compound & theory & electron barrier height [eV] \\
\hline
Au(111) on CaF2(110) (fluorite structure) & ML-r2SCAN+rVV10 with HSE06 band edges & 5.53 \\